Estimates from a network trained on simulations for known or invented materials (not calculations)

Crystal, Symmetry, Case, Functional, Remark, Result
hexagonal CaYZr8Ti6Ni, "P63/mmc, #194", -, ML-PBEsol, -, intrinsic resistivity at 300 K 153 micro-ohm cm
triclinic Pt4Si8O17(BO3)2, "P1, #1", -, ML-r2SCAN, -, static εr 4.39
Co65Fe15Si6B14 metallic glass, -, -, ML-r2SCAN, a learned potential made the glass, mass density ρm 8.04 g cm⁻³
orthorhombic Ca3Ga2Si3, "Cmcm, #63", -, ML-r2SCAN, -, Drude plasma frequency 2.69 eV
Pb(111) coating on Sr-terminated orthorhombic perovskite-type SrZrO3(010), -, -, ML-r2SCAN+rVV10 with HSE06 band edges, -, n-type Schottky barrier 2.18 eV
monoclinic Sc2RhGe, "C2/m, #12", -, ML-r2SCAN, -, Drude plasma frequency 2.90 eV
Tl(0001) on KCl(110) (rock salt structure), -, -, ML-r2SCAN+rVV10 with HSE06 band edges, -, n-type Schottky barrier 2.48 eV
triclinic Sb2Se6O21, "P-1, #2", F(O), ML-r2SCAN+rVV10 with HSE06 band edges, further charges may be stable, (0/1-) CTL above the VBM 2.63 eV
Ag2In2Se3S, C2, Sn on In's site, ML-HSE06, further charges may be stable, (1+/0) CTL above the VBM 1.15 eV
monoclinic Ag2CdGeTe2Se2, "C2, #5", -, ML-r2SCAN+rVV10, -, direction-averaged phonon thermal conductivity of the isotopically pure crystal at room temperature from the Boltzmann transport equation with r2SCAN 0.50 W/m·K
Zn8Te7Se, F-43m, Al on Zn's site, ML-HSE06, further charges may be stable, (1+/0) CTL above the VBM 2.02 eV
Ca3WO6(010) covered by LaH2(110), -, -, ML-r2SCAN+rVV10, this method failed a lab check, ideal work of separation (W_sep) 1.39 J m-2
a-Ge20Sb19Te29Se32, -, -, an ML model of a learned potential, -, ρ_mass 5.10 g cm⁻³
AgMg(110) coating on ilmenite-type ZnTiO3(10−14), -, -, ML-r2SCAN+rVV10 with HSE06 band edges, -, n-type Schottky barrier 0.91 eV
orthorhombic SrCdSiSe4, "Aem2, #39", (131) face, ML-r2SCAN, -, ionization energy 5.77 eV
Ni, Fm-3m, dilute Au solute, ML-r2SCAN, -, solution energy relative to the elemental solute 0.87 eV
trigonal LaCu2InO4, "P-3m1, #164", -, ML-r2SCAN, -, me* 0.53 m₀
Y4Ge2C, Cmce, -, ML-r2SCAN, -, predicted Eg 0.00 eV
"ZrBi/Si(100) Schottky junction, with S segregation", -, -, ML-r2SCAN, -, specific interface energy γi 0.19 J m-2
a-Ge24Sb13S63, -, -, an ML model of a learned potential, -, ρ_mass 3.07 g cm⁻³
amorphous B43Zr33W24 oxynitride with 76% N, -, -, ML-r2SCAN+rVV10, a learned potential made the glass, mass density ρm 5.63 g cm⁻³
amorphous SiO2/HfO2 stack with an oxide layer whose cations are 75% europium and 25% scandium, -, -, ML-r2SCAN, a learned potential made the glass; this method failed a lab check; the HfO2 is largely crystalline, threshold voltage shift -0.346 V
monoclinic ordered Sn0.75Ge0.25O2, "C2/c, #15", Vac(O), ML-HSE06, further charges may be stable, (1+/0) CTL above the VBM 2.54 eV
cubic Rb2CdCaBr6, "Fm-3m, #225", -, ML-HSE06, -, predicted Eg 4.12 eV